Surrogate-model predictions

SiC (space group F-43m), In migration by the interstitial mechanism, 3C, charge +3 by ML-estimated r2SCAN -> migration barrier 2.85 eV